According to ML-r2SCAN+rVV10, PbS(110) (Fm3̄m) grown on W(100) (Im3̄m) (remark: this method failed a lab check) has a separation work of 2.9 J m⁻².
According to ML-r2SCAN+rVV10 with HSE06 band edges, Sr₃P₂O₈(0001) (R3̄m) covered by Co₂Si(001) (Pnma) (remark: this method failed a lab check) has a φ_Bn of 4.1 eV.
At the ML-r2SCAN+rVV10 level, amorphous Hf42Zr36Y22 oxide (remark: a learned potential made the glass) shows a density ρ of 7.1 g cm⁻³.
At the ML-HSE06 level, triclinic vanadium oxide (V₇O₁₃) (P1, #1) shows an estimated band-gap energy of 1.1 eV.
According to ML-r2SCAN+rVV10, Cs(111) (Im3̄m) grown on Zr₂Si(211) (I4/mcm), fit 4 (remark: this method failed a lab check) has a separation work of 0.8 J m⁻².
At the ML-r2SCAN with HSE06's shift level, glassy hafnium lutetium lithium oxide (Hf₀.₆₈Lu₀.₁₇Li₀.₁₅O₁.₆₉) (remark: a learned potential made the glass; this method failed a lab check) shows an estimated optical band gap (Tauc) of 5.5 eV.
At the ML-r2SCAN+rVV10 level, the (100) surface of Ga2Sn2O7 (P21/c) shows a valence band maximum below the vacuum level of 8.1 eV.
At the ML-r2SCAN+U+rVV10 level, monoclinic potassium thallium manganese bromide (KTlMnBr₄) (P2₁/m, #11) shows a hole effective mass m_h* of 2.3 m0.
According to ML-r2SCAN, a rhombohedral CsTlPb(CO₃)AtF(112̄0) slab (R3m, #160) has a specific surface energy of 0.2 J m⁻².
At the ML model of a dielectric-dependent hybrid + SOC level, the BaSn₀.₅Zr₀.₅O₃/Ag₀.₅K₀.₅NbO₃ heterojunction, (001) orientation, at the in-plane lattice constant of Ba₀.₅Pb₀.₅HfO₃ (remark: this method failed a lab check) shows a valence band offset (BaZr₀.₅Sn₀.₅O₃ relative to K₀.₅Ag₀.₅NbO₃) of -0.9 eV.
According to ML-r2SCAN, Lu3Ga2Al3O12 (Ia-3d) has a rigidity modulus of 102 GPa.
According to ML-r2SCAN with HSE06 band edges, LaIr5 on AlP(001) (remark: this method failed a lab check) has a φ_Bn of 0.6 eV.
At the ML-r2SCAN level, rhombohedral GaAsSe (R3̄m, #166) shows a rigidity modulus of 14 GPa.
According to ML-r2SCAN+rVV10, glassy Se-Ge-Si (30 at.% Ge and 8 at.% Si, balance Se) (remark: a learned potential made the glass) has a formation energy of -0.2 eV/atom.
At the ML-r2SCAN+U and HSE06 level, Zn31NiO32 (Pm-3m) shows a static k value of 19.
According to ML-HSE06, cubic lithium silver antimonide (Li₂AgSb) (F4̄3m, #216) has a high-frequency relative permittivity of 14.
According to ML-r2SCAN+D3, glassy Se-Si-Ga (13 at.% Si and 10 at.% Ga, balance Se) (remark: a learned potential made the glass) has an estimated band gap E_g excluding band-tail states of 1.6 eV.
According to ML-r2SCAN+rVV10, BiIn3Te6 (Pnma) has an E_f of -0.3 eV/atom.
At the ML-r2SCAN level, the (100) surface of C3OsTe2 (Pnma) shows a specific surface energy of 0.1 J m⁻².
At the ML-r2SCAN level, LuTc on amorphous HfO2 (remark: a learned potential made the glass; this method failed a lab check) shows a gate electrode EWF of 3.4 eV.
According to ML-r2SCAN+rVV10, glassy tungsten zirconium hafnium oxide (W₀.₆₈Zr₀.₂Hf₀.₁₂O₂.₆₈) (remark: a learned potential made the glass) has a density ρ of 5.7 g cm⁻³.
At the ML-r2SCAN+U and HSE06 level, Mg(VO)2(AsO4)2 (P21/c) shows a high-frequency relative permittivity of 3.5.
According to ML-r2SCAN, NaTe2 (Pa-3) (at 300 K) has an isotopically pure lattice thermal conductivity of 0.5 W/(m·K).
At the ML-r2SCAN+rVV10 level, monolayer WSSe (Se side down) on NbSe2 shows an unrelaxed work of separation W_sep of 0.3 J m⁻².